* KTaxNb1−xO3 (x = 0.5)–SrHfO3 heterointerface (substrate: SrTiO3(001)): an ML model of a dielectric-dependent hybrid + SOC (remark: this method failed a lab check) electron barrier from the first layer into the second 2.81 eV
* Gd2Tl5Bi3O15 [C2/c], (111) surface: ML-r2SCAN ionization potential 5.56 eV
* α-In2Se3 monolayer (tetrahedral In down) in contact with Os(0001): ML-r2SCAN+rVV10 with HSE06 band edges (remark: this method failed a lab check) electron barrier 0.13 eV
* BaSnO3 (barium stannate) [Pm-3m, #221], fluorine substitutional on oxygen (F_{O}), in the growth limit that most favours this defect: ML-r2SCAN with HSE06 band edges (remark: further charges may be stable) formation energy with Fermi level in mid gap -0.90 eV
* a-In2O3-B2O3 (molar ratio 61:39): ML-r2SCAN (remark: a learned potential made the glass) static dielectric constant 11.9
* Si5Sn15Se24S16 [Pm]: ML-r2SCAN and r2SCAN+rVV10 static permittivity 11.6
* MgTi14O25 [C2/c, #15]: ML-r2SCAN+U estimated band gap 0.66 eV
* Li11Ca7P7WO33 [P1, #1], copper substitutional on phosphorus (Cu_{P}): an ML model of the study of a defect (r2SCAN+rVV10, against HSE06's band edges) (remark: further charges may be stable) defect's formation energy in mid-gap, under the growth that favours it 2.45 eV
* NaHoP4O12 [P2_1/c, #14]: ML-r2SCAN energy of formation -2.68 eV per atom
* MgPt6Ga [P4/mmm, #123]: ML-r2SCAN energy of formation -0.55 eV per atom
* Cs2NdCl5 [Pnma], (001) surface: ML-r2SCAN+rVV10 surface energy 0.24 J/m²
* CuNi2CrO6 [P-1]: ML-r2SCAN+U mean electron mass 3.3 electron masses
* amorphous Ge17As13Ga16Se54: ML-r2SCAN+rVV10 (remark: a learned potential made the glass) formation energy -0.30 eV/atom
* LaSi2Ni2AgMo5 [P-6m2, #187]: ML-r2SCAN shear modulus 73 GPa
* film of Pr0.6B0.4O0.91N0.39 on GaN: ML-r2SCAN with hybrid band edges (remark: a learned potential made the glass; this method failed a lab check; 4f levels left out) electron barrier 1.59 eV
* MoSe2 monolayer in contact with TiTe2: ML-r2SCAN+rVV10 unrelaxed work of separation 0.28 J/m²